Source of all values: a machine-learned model estimating the named method's output, not calculations or measurements. Some random noise has been added.

In ML-HSE06, the incremental interstitial binding energy associated with the Pt_i defect held at a vacancy with one Mg on neighbouring lattice sites in germanium (remark: all defects neutral) is 2.5 eV.
With ML-HSE06, the trapping energy (energy released when the neutral cluster binds one more neutral interstitial) for the Se4V cluster in silicon after capturing an extra O atom between lattice sites is 1.1 eV.
As for interstitial Co at the interface of WSi2 on SiGe(001) (remark: an idealized interface), the segregation energy (best interface site versus semiconductor bulk, negative values favour pile-up) with ML-r2SCAN comes out at -2.04 eV.
What does ML-r2SCAN+rVV10 give for the relaxed work of separation (impurity left on the energetically preferred surface) of CaF2(111) (fluorite structure) covered first with 7.9 B atoms per square nanometre and then with Sn(100) (remark: this method failed a lab check: a work of adhesion's change between two substrates)? 0.3 J/m2.
According to ML-HSE06, the neutral binding energy (referenced to the two isolated neutral defects, positive if pairing is favoured) for AlN with the S_i defect sitting right next to interstitial Ag equals 3.12 eV.
The ML-r2SCAN result for the dopant segregation energy (best interface site relative to the semiconductor interior, negative if the interface is preferred) of an extra Pt atom between lattice sites at the Si(001) face beneath a layer of CoAl (CsCl type) (remark: an idealized interface) is -2.3 eV.
Within the ML-r2SCAN approximation, the relaxed work of separation for the La(001)/Nb2C(01-11) (anti-CdI2 structure) interface after the addition of 12.2 Cr atoms per square nanometre (remark: not checked against measurements) takes the value 2.9 J/m2.
Next is an interface holding 1.0e15 atoms/cm² of B between Re(0001) and TaN-ended TaN(11-21) (ε-TaN structure) (remark: not checked against measurements), where ML-r2SCAN puts the interfacial work of separation at 3.6 J/m2.
The table lists the ML-HSE06 total vacancy-dopant binding energy for a vacancy decorated with two Zn and two Mg on adjacent substitutional sites in germanium (remark: all defects neutral) as 4.04 eV.
With the ML-r2SCAN functional, the separation energy per unit area (after relaxation, impurity kept on the side that minimizes the energy) for an overlayer of Sb(0001) on Hf-ended HfB2(0001) (aluminium diboride structure) with Si at a coverage of 1.43 ML at the buried interface (remark: not checked against measurements) works out to about 0.6 J/m2.
The ML-HSE06 data give the defect-pair binding energy (all species neutral, positive for attraction) for the nearest-neighbour pair of Ga occupying one Si site and the Ba_Ge substitutional defect in SiGe, ordered as zinc blende (the real alloy is random) as 0.9 eV.
At the ML-HSE06 level, the defect binding energy (pair and separate parts all uncharged, positive means bound) for As occupying one Te site immediately neighbouring a single Pd atom replacing Cd in CdTe is 1.2 eV.
The table lists the ML-HSE06 binding energy for a complex of Sr occupying one Ge site and interstitial Hf at nearest-neighbour separation in SiGe (remark: all defects neutral) as 2.7 eV.
